Per our discussion, Pr<sub>2</sub>Co<sub>7</sub>O<sub>3</sub> (P6/mmm) has an ML-estimated c-axis lattice constant of 6.57 Å. Q: What is the ML-estimated lattice parameter c of Cs3Fe2I9 (P63/mmc)?
A: 7.49 ångströms.